Neural-network predictions for known or invented materials (not first-principles results).

Crystal  Symmetry  Functional  Logarithmic volume derivative of the magnetic moment
Na₂CoF₄  I4/mmm, No. 139  ML-r2SCAN+U  0.06